Properties predicted by machine learning for real and hypothetical materials.

ML-r²SCAN predicts that a neutral As vacancy in diarsenic trioxide (Pccn, No. 56) (As-rich limit) has a defect formation energy of 4.09 eV. ML-r²SCAN predicts that a neutral N vacancy in SrY3HfN5 (C2/c, No. 15) (N-rich limit) has a defect formation energy of 2.92 eV. ML-r²SCAN predicts that a neutral Se vacancy in Zn3P2Se8 (P-4n2, No. 118) (Se-rich limit) has a defect formation energy of 1.30 eV. ML-r²SCAN gives a neutral Ca vacancy in CaBe4CN2 (P-3m1, No. 164) (Ca-rich limit) a defect formation energy of 2.61 eV. ML-r²SCAN gives a neutral Sr vacancy in SrGaGe2 (Pnma) (Sr-rich) a defect formation energy of 2.88 eV. ML-PBEsol predicts that a neutral N vacancy in La3Ni2Ti2N3 (I4/mmm, No. 139) (N-rich limit) has a defect formation energy of 3.71 eV. ML-r²SCAN predicts that a neutral B vacancy in Be2Sc2(B2O5)(BO3)2 (C2/c, No. 15) (B-rich limit) has a defect formation energy of 9.65 eV. ML-r²SCAN gives a neutral In vacancy in Pd2PtIn (P-62m, No. 189) (In-rich limit) a defect formation energy of 3.17 eV.